# Values estimated by a neural network for materials that may not exist

ML-r²SCAN run on orthorhombic Ta2CoRh (space group Cmmm, No. 65) finished: optical dielectric constant (imaginary part, 633 nm) = 28
ML-r²SCAN run on TiCaNi10 (space group Pmmm) finished: optical dielectric constant (imaginary part, 633 nm) = 25
ML-r²SCAN run on monoclinic ZnAgTe3As12Au6 (space group P2, No. 3) finished: optical dielectric constant (imaginary part, 633 nm) = 17
ML-r²SCAN run on tetragonal Hf2CoAl8 (space group P4/mmm, No. 123) finished: optical dielectric constant (imaginary part, 633 nm) = 19
ML-r²SCAN run on tetragonal ordered Ca0.25Ba0.75Pd3 (space group P4/mmm, No. 123) finished: optical dielectric constant (imaginary part, 633 nm) = 15
ML-r²SCAN run on Ti4Ta2Nb2Mo (space group P-1) finished: optical dielectric constant (imaginary part, 633 nm) = 17
ML-r²SCAN+rVV10 run on monoclinic Ca2CuAs2 (space group C2/m, No. 12) finished: optical dielectric constant (imaginary part, 633 nm) = 10
ML-r²SCAN run on hexagonal Ta4C2CrTe (space group P-6m2, No. 187) finished: optical dielectric constant (imaginary part, 633 nm) = 22
ML-r²SCAN run on CePtSi (space group I41md) finished: optical dielectric constant (imaginary part, 633 nm) = 15
ML-r²SCAN run on tetragonal CuAgAl2 (space group P4/mmm, No. 123) finished: optical dielectric constant (imaginary part, 633 nm) = 23
ML-r²SCAN run on tetragonal Y3Al2Au (space group P4/mmm, No. 123) finished: optical dielectric constant (imaginary part, 633 nm) = 26
ML-r²SCAN run on orthorhombic Sc2TaTi4Si5 (space group Fddd, No. 70) finished: optical dielectric constant (imaginary part, 633 nm) = 20